| Compound | Space group | Case | Theory | Remark | Result |
|---|---|---|---|---|---|
| Al₂MgGeN₄ | No. 7 | - | ML-DFT-HSE06 | - | optical dielectric constant 4.30 |
| interface of InP with In₀.₆₈₇₅Al₀.₃₁₂₅As₀.₆₈₇₅P₀.₃₁₂₅, pseudomorphic on Zn₀.₃₇₅Cd₀.₆₂₅Se(001) | - | - | ML-HSE06 + SOC | this method failed a lab check | band offset CBM(In₀.₆₈₇₅Al₀.₃₁₂₅As₀.₆₈₇₅P₀.₃₁₂₅) − CBM(InP) 0.10 eV |
| MgTeAl₅ | No. 123 | - | ML-DFT-r2SCAN | - | bulk modulus B0 63 GPa |
| uzonite (As₄S₅) | - | point defect Te_As | an ML model of the study of a defect (r2SCAN+rVV10, against HSE06's band edges) | further charges may be stable | defect formation energy (DFE) with EF at the center of the band gap, under defect-favoring growth conditions 1.06 eV |
| Fd-3m CoAl2O4(100) on Pnma Cr3C2(001) | - | - | ML-r2SCAN+rVV10 | this method failed a lab check | work of separation 3.21 J/m^2 |
| HoRbTe₂ | No. 166 | (10-14)-oriented surface | ML-r2SCAN+rVV10 | 4f levels left out | ionization energy 4.62 eV |
| TaNd₂N₃ | No. 8 | - | ML-DFT-r2SCAN | 4f levels left out | estimated bandgap 0.00 eV |
| Re₃Ta₃O | No. 227 | (111)-oriented surface | ML-DFT-r2SCAN | - | E_ads(H) from r2SCAN -1.13 eV |
| CuNbO₃(110) on a cubic GeTe(100) substrate | - | - | ML-r2SCAN+rVV10 with HSE06 band edges | - | band offset VBM(CuNbO₃) − VBM(GeTe) -2.02 eV |
| NbAs(103)/B₄C(010) stack | - | - | ML-r2SCAN+rVV10 | this method failed a lab check | work of separation 2.56 J/m^2 |
| NaYBaSe₃ | No. 81 | - | ML-DFT-r2SCAN | - | high-frequency dielectric constant ε∞ (r2SCAN) 5.48 |
| Mo₂HfK₂O₉ | No. 84 | - | ML-r2SCAN+U | - | bulk modulus B0 34.4 GPa |